Approximate values from a learned model for real and hypothetical materials (not calculations)

Task: estimate the ML-r2SCAN+rVV10 result for the (102) surface of Ag2CdSnTe4 (I-42m).
Answer: surface energy per unit area 0.4 J/m^2

Task: estimate the ML-r2SCAN result for Mg1 Rh1 Zr4 (P4/mmm, No. 123).
Answer: plasma frequency 3.3 eV

Q: What does ML-HSE06 give for KZnGaF6 (P312)?
A: The ε<sub>inf</sub> is 1.9.

Task: estimate the ML model of the study of adsorption in HSE06+D4 (starting from r2SCAN's structures) result for Fe3 Si2 Y1 (10-10) (P6<sub>3</sub>/mmc, No. 194).
Answer: HSE06+D4 adsorption energy of hydrogen -1.0 eV

Task: estimate the ML-r2SCAN with HSE06 band edges result for AuCu3 on diamond(111) (remark: this method failed a lab check).
Answer: electron barrier height 4.2 eV

Task: estimate the ML-r2SCAN with hybrid band edges result for amorphous Ti0.6Al0.4O1.31N0.33 on GaN (remark: a learned potential made the glass; this method failed a lab check).
Answer: conduction band lineup (insulator measured from the semiconductor) 0.7 eV

Task: estimate the ML-r2SCAN+U result for Fe1 N6 Rh1 Sr2 (C2/m, No. 12) (at 300 kelvin).
Answer: κ<sub>lat</sub> without phonon-isotope scattering 3.1 W/(m K)

Task: estimate the ML-r2SCAN, quasi-harmonic to first order result for Ag2 Ge1 S4 Zn1 (I-4, No. 82).
Answer: α<sub>V</sub>/3 at 300 K (r2SCAN) 7 10⁻⁶/K

Q: What does ML-r2SCAN give for Al2 Ge1 (I4/mmm, No. 139)?
A: The estimated band gap is 0.0 eV.

Q: What does ML-HSE06 + spin-orbit coupling give for Al0.8125Ga0.1875As/Zn0.75Mg0.25S0.375Se0.5625Te0.0625 on GaAs(001) (remark: this method failed a lab check)?
A: The valence band lineup (first layer measured from the second layer) is 0.7 eV.

Q: What does ML-r2SCAN+rVV10 with HSE06 band edges give for Si (100) covered by hexagonal YSi<sub>2</sub> (10-10) (remark: this method failed a lab check)?
A: The electron barrier height is 0.5 eV.

Task: estimate the ML-r2SCAN+D3 result for Hg–As–S glass (13 at.% Hg, 18 at.% As and 69 at.% S) (remark: a learned potential made the glass).
Answer: ΔE<sub>form</sub> -0.1 eV per atom

Task: estimate the ML-r2SCAN result for Ca1 Ho2 O4 (Pnma, No. 62) (remark: without LO-TO splitting).
Answer: maximum zone-center phonon frequency (no LO-TO splitting) 652 cm-1

Q: What does ML-r2SCAN+rVV10 give for Pd<sub>3</sub>Te<sub>2</sub> (110)/AlF<sub>3</sub> (11-20) (remark: this method failed a lab check)?
A: The interface separation energy is 0.3 J/m^2.

Task: estimate the ML-r2SCAN+rVV10, without spin-orbit coupling, averaged at 300 K, over all directions result for Pt1 S4 Ti1 (P2/m, No. 10).
Answer: direction-averaged hole mass 0.7 m0

Task: estimate the ML model of the study of adsorption in HSE06+D4 (starting from r2SCAN+rVV10's structures) result for As1 B1 (10-10) (P6<sub>3</sub>mc, No. 186).
Answer: HSE06+D4 adsorption energy of sulfur -0.7 eV